Please note that all values here are machine-learned estimates of the indicated method's results, not actual calculations or measurements. Some random noise has been added.

The work of separation that ML-estimated r2SCAN assigns to a film of Sn(100) on orthorhombic perovskite-type LaGaO3(120) with an amount of N equivalent to 1.06 ML at the interface (remark: not checked against measurements) is about 0.0 J/m².
If you need the binding energy (energy released when two neutral defects form a neutral pair) for a complex of a single O atom replacing Si and substitutional Ta at nearest-neighbour separation in silicon, ML-estimated HSE06 gives 2.5 eV.
According to ML-estimated r2SCAN, the interface segregation energy (lowest-energy interface site minus semiconductor bulk site) for the C_Ge substitutional defect where NiAl meets Ge(110) (remark: an idealized interface) equals 0.01 eV.
Result for La(111) deposited over Ti at 5.8 atoms per nm² on HfC(001) (rock salt structure) (remark: not checked against measurements), ML-estimated r2SCAN level, relaxed work of adhesion: 2.2 J/m².
For reference, the ML-estimated r2SCAN interface segregation energy (referenced to the dopant inside the semiconductor, negative if the best interface site attracts it) for B occupying one Si site at the junction of PtTe2 and Si(110) (remark: an idealized interface) is about -0.1 eV.
This section concerns one Al atom in place of a host Ge atom with one Y atom in place of a host Si atom as its nearest neighbour in SiGe, ordered as zinc blende (the real alloy is random), whose neutral binding energy (referenced to the two isolated neutral defects, positive if pairing is favoured) in ML-estimated HSE06 is about 1.1 eV.
Based on ML-estimated HSE06, the pairing energy (isolated neutral defects minus neutral pair, positive if bound) for a pair of adjacent defects in SiGe, ordered as zinc blende (the real alloy is random) comprising substitutional Zr on the Si site and one Pt atom in place of a host Si atom is estimated at 1.2 eV.
Here the defect binding energy (pair and separate parts all uncharged, positive means bound) for the nearest-neighbour configuration of substitutional O on the Ge site and Ni at a site normally held by Ge in SiGe, ordered as zinc blende (the real alloy is random) is given by ML-estimated HSE06 as about 0.92 eV.
For the work of separation after relaxation of the In(101)-on-Al-ended aluminium diboride-type AlB2(0001) interface carrying a sheet density of 5.7e14 F atoms per cm² (remark: this method has passed no lab check, and failed one on pairs that react), ML-estimated r2SCAN+rVV10 yields 0.5 J/m2.
As for SiGe with Zr at an interstitial site sitting right next to O occupying one Si site, the association energy (energy released on pairing, with all species neutral) with ML-estimated HSE06 comes out at 3.8 eV.
When the P_Ge substitutional defect directly beside the Cl interstitial in Ge is treated with ML-estimated HSE06, the binding energy (neutral pair relative to its separate neutral parts, positive if bound) is 0.2 eV.
If you need the neutral complex binding energy for B on the Ge sublattice next to a substitutional Nb atom in Ge, ML-estimated HSE06 gives 1.3 eV.
Entry for a single Mo interstitial attached to a dopant-vacancy complex of composition NV in germanium: ML-estimated HSE06 capture energy (drop in energy on adding one neutral interstitial to the neutral cluster) = 4.7 eV.
In ML-estimated r2SCAN, the segregation energy (final minus initial energy as the dopant leaves the semiconductor interior for the best interface site) associated with an extra Sc atom between lattice sites where amorphous HfO2 meets Si3Ge(001) (remark: an idealized interface; a learned potential made the glass) is about -3.5 eV.
Q: What is the ML-estimated r2SCAN+rVV10 relaxed separation work for the Ag(111)/LaInO3(010) (orthorhombic perovskite structure) interface with Cr at a dose of 1.1e15 cm^-2 (remark: this method failed a lab check: a work of adhesion's change between two substrates)? A: about 1.9 J/m².
The total association energy (energy released when the vacancy and all dopants come together, all species neutral) for a dopant-vacancy complex of composition ZnBeV in silicon, according to ML-estimated HSE06, is 3.6 eV.
We consider Pt(001) on IrO2(110) (rutile structure) with Si at an areal density of 9.0 nm^-2 where the two meet (remark: this method has passed no lab check, and failed one on pairs that react), for which the ML-estimated r2SCAN+rVV10 relaxed work of separation (impurity left on the energetically preferred surface) is 4.0 J/m2.
The ML-estimated HSE06 data give the binding energy for an interstitial Li atom directly beside an interstitial W atom in La2O3 (P-3m1) (remark: all defects neutral) as 0.08 eV.
